Estimates, from a fitted model

# ML-estimated surface electron affinity [electron-volts]; ML-estimated E_g [eV]; ML-estimated Debye θ [K]; ML-estimated melting point [K]; ML-estimated formation energy [eV/atom]
beryllium arsenide: 3.2 1.33 495 1766 -0.28
Sr2LiHf4AlN8: 1.8 2.53 445 2249 -1.6
Cu1.9Ag0.06S: 3.7 1.94 256 1257 -0.26
Al₉Sb₅As₄: 4.0 1.66 331 1459 -0.40
OH₆NSnBr₃: 3.1 3.07 177 478 -0.69
scandium(III) bromide: 3.8 3.95 165 1009 -2.0
Sn0.4Pb0.6Br3.23: 4.5 2.44 114 508 -0.8
TeF₂: 4.3 3.08 200 588 -1.7
Zn₀.₉₇Cd₀.₀₃Te: 3.6 2.24 223 1466 -0.60
Ba₂Er₂In₄O₁₁: 2.8 3.31 377 2039 -2.7
AgBr₀.₉Cl₀.₁: 4.3 2.55 146 686 -0.51
GeC₄S₄N₄Cl₂: 3.0 3.75 191 399 0.13
In0.9Fe0.1Ag1.75Sb5.75Se11: 4.6 0.87 167 809 -0.27
AlIn₂Sb₃: 4.1 0.80 230 905 -0.19
K2.94Rb0.06Sb: 1.6 1.11 175 1040 -0.48